Estimates for ideal, clean interfaces

Within estimated r2SCAN+rVV10, NdZn(111) deposited on Ta3AlC2(0001) is found to have a work of separation of 3.55 J/m².